# Neural-network predictions for real and hypothetical materials

hexagonal Ta3NiB5 (space group P-62m, No. 189) by ML-DFT-r2SCAN → shear modulus 197 GPa
monoclinic Li2DySbTe4 (space group P2/m, No. 10) by ML-r2SCAN+rVV10 → shear modulus 23.7 GPa